Formula	Space group	Theory	DOS at the Fermi level [per eV per atom]
YMg₆Cu₆	Immm, No. 71	ML-DFT-r2SCAN	0.47
NiPd4	I4/m	ML-DFT-r2SCAN	1.0
V₂Ir₂Pd₃Rh	P-1, No. 2	ML-DFT-r2SCAN	0.8
CaMn₂Pd₁₀	P4/m, No. 83	ML-DFT-r2SCAN	0.8
Sr₃Zn₆Ga₆Pt₂Rh₃	P4mm, No. 99	ML-DFT-r2SCAN	0.41
HfRh₆Ge₃P	P-6m2, No. 187	ML-DFT-r2SCAN	0.45
Ta2VAg	Ama2	ML-DFT-r2SCAN	0.8
Sr₄Mg₁₂Pt₃Au₃	P-62m, No. 189	ML-DFT-r2SCAN	0.45
Sr3La4Y9In16	I41/amd	ML-DFT-r2SCAN	0.50
Sc₃FeGe₃Si₂	P-62m, No. 189	ML-DFT-r2SCAN	0.43
Mn₅Al₂GeB₂	P4/mbm, No. 127	ML-DFT-r2SCAN	0.41
La₂Pt₄CuBa₃	P-4m2, No. 115	ML-DFT-r2SCAN	0.51
CaCSi	Cmcm	ML-DFT-r2SCAN	0.17
Y2HfGe3	Fmmm	ML-DFT-r2SCAN	0.47
NiBO4	I41md	ML-r2SCAN+U	0.16
Sc₂Au₄ZnSi₃	P-4m2, No. 115	ML-DFT-r2SCAN	0.31
HfCo₄In	F-43m, No. 216	ML-DFT-r2SCAN	1.2
ZnInSnSb₃	P3m1, No. 156	ML-DFT-r2SCAN	0.08
Ca₈Cr₅Ti₃O₂₃	Pmm2, No. 25	ML-r2SCAN+U	0.12
Ba₃Pt₂Ni₉	Immm, No. 71	ML-DFT-r2SCAN	0.71
Ta₃Ni₂Te₆Pd₄S₃	P6/mmm, No. 191	ML-r2SCAN+rVV10	0.36
Mo₅Si	C2/m, No. 12	ML-DFT-r2SCAN	0.52
La₃RhPd	R3, No. 146	ML-DFT-r2SCAN	0.8
BaTaRhAl₅	Imm2, No. 44	ML-DFT-r2SCAN	0.43
Bi6RhFe5	Immm	ML-DFT-r2SCAN	0.57
Ca4Mg3Ni	P4/mmm	ML-DFT-r2SCAN	0.69
Ti₄Ir₂Pd₃	C2/m, No. 12	ML-DFT-r2SCAN	0.8
La₂Pd₄NiIn	Amm2, No. 38	ML-DFT-r2SCAN	0.43
Ba3Ti14Al6Pd	Pmmn	ML-DFT-r2SCAN	0.68
As₁₀Se₃	I4cm, No. 108	ML-r2SCAN+rVV10	0.12
AcLa₅Si₂Rh₅	Cmmm, No. 65	ML-DFT-r2SCAN	0.55
Pa₁₂YGe₃	Pmmm, No. 47	ML-DFT-r2SCAN	1.5